Approximate values from a learned model

A K antisite on the Na site (K_{Na}) in trigonal FrKNaSb (space group P-3m1) was studied in ML-r²SCAN+rVV10 with HSE06 band edges (remark: further charges may be stable), where its (+1/0) defect level above the top of the valence band equals 0.05 eV.
Within ML-HSE, interstitial B (B_{i}) in tetragonal GaBAs2 (space group I-42d) (remark: further charges may be stable) is found to have a (+1/0) defect level above the top of the valence band of 0.60 eV.
Within ML-HSE, a substitutional Nd impurity at the Cd site (Nd_{Cd}) in hexagonal CdTe (space group P63mc) (remark: further charges may be stable; 4f levels left out) is found to have a (+1/0) defect level above the top of the valence band of 1.62 eV.
A substitutional Mg impurity at the Sc site (Mg_{Sc}) in trigonal AcSc3In2Ag6O12 (space group P-3m1) was studied in ML-HSE (remark: further charges may be stable), where its (+1/0) defect level above the top of the valence band equals 0.02 eV.